Estimated by a model fitted to DFT

alpha-Al2O3 in R-3c, substitutional Na on the Al site paired with a single La atom replacing Al at nearest-neighbour distance / surrogate HSE06 (remark: shallow levels aren't counted) / +2/+1 ionization level above the VBM 0.27 eV
monoclinic ZrO2, La_Zr-K_i pair / ML-HSE06 (remark: shallow levels aren't counted) / +1/0 ionization level above the VBM 0.6 eV
cubic BN, Mg_B-Zn_B pair / surrogate HSE06 (remark: shallow levels aren't counted) / ε(-1/-2) above the valence band maximum 2.23 eV
alpha-quartz SiO2, Fe on the Si sublattice with Re at a site normally held by Si as its nearest neighbour / ML-predicted HSE06 (remark: shallow levels aren't counted) / transition level above valence band (+2/+1) 1.63 eV
4H-SiC, nearest-neighbour pair of one Ti atom in place of a host Si atom and the Sr_C substitutional defect / ML-predicted HSE06 (remark: shallow levels aren't counted) / +1/0 ionization level above the VBM 1.16 eV
ferroelectric orthorhombic HfO2, complex of a F_O substitution and In on the Hf site / ML-predicted HSE06 (remark: shallow levels aren't counted) / ε(+1/0) above the valence band maximum 0.41 eV
diamond cubic Si in Fd-3m, Bi at a Si site next to O in place of one Si atom / surrogate HSE06 (remark: shallow levels aren't counted) / (+1/0) level measured from the valence band maximum 0.77 eV
β-Si3N4 in P63/m, Hf_Si-Se_N complex / ML-estimated HSE06 (remark: shallow levels aren't counted) / transition level above valence band (0/-1) 4.29 eV